Estimates for ideal, clean interfaces

Calculations on a film of Nb4O5(100) [P4_2/nmc] on ErAs(100) [Fm-3m] with ML-predicted r2SCAN+rVV10 yield a W_sep of 2.3 J m⁻². With ML-predicted r2SCAN+rVV10, we obtain for a film of BaSe3(001) [P-42_1m] on BaSnF6(10-10) [R-3] a W_sep of 0.48 J m⁻². With ML-predicted r2SCAN+rVV10, we obtain for Im-3m Ta(100) on F-43m ScPtSb(110) (remark: this method failed a lab check: work of separation) a W_sep of 2.72 J m⁻². Calculations on Fm-3m ThP(100) on Pnma CoB(110) with ML-predicted r2SCAN+rVV10 yield a W_sep of 2.91 J m⁻².